Machine-learning estimates, not calculations

crystal & space group & system & method & binding energy (positive if they attract) (Ti_La(0) + vanadium_i(+1) → Ti_La–vanadium_i(+1)) [eV] \\
\hline
hexagonal lanthanum sesquioxide & P-3m1 & Ti substituting for La neighboring the vanadium interstitial & ML-estimated HSE & 0.92 \\